Estimated by a model fitted to DFT

| Formula | Functional | Remark | Work of separation [J/m²] |
|---|---|---|---|
| cubic ZrRh3(111) grown on tetragonal dinickel boride (110) | ML-predicted r2SCAN+rVV10 | - | 4.3 |
| rhombohedral HgIn(01-12) grown on monoclinic Pd5B2(100) | ML-predicted r2SCAN+rVV10 | - | 2.61 |
| tetragonal indium(110) grown on orthorhombic SrCaGe(100) | ML-predicted r2SCAN+rVV10 | this method failed a lab check: work of separation | 1.32 |
| cubic germanium(111) grown on cubic beryllium sulfide (110) | ML-predicted r2SCAN+rVV10 | - | 0.7 |
| tetragonal Mo5Ge3(101) grown on cubic Pd3Sn(111) | ML-predicted r2SCAN+rVV10 | - | 3.06 |
| Cmcm Fe3Al2Si4(001) on P63/mmc PdTe(0001) | ML-predicted r2SCAN+rVV10 | - | 3.11 |
| cubic boron nitride (110) grown on rhombohedral magnesium titanate (10-14) | ML-predicted r2SCAN+rVV10 | - | 1.88 |
| orthorhombic scandium digermanide (021) grown on cubic copper(I) bromide (110) | ML-predicted r2SCAN+rVV10 | this method failed a lab check: work of separation | 1.16 |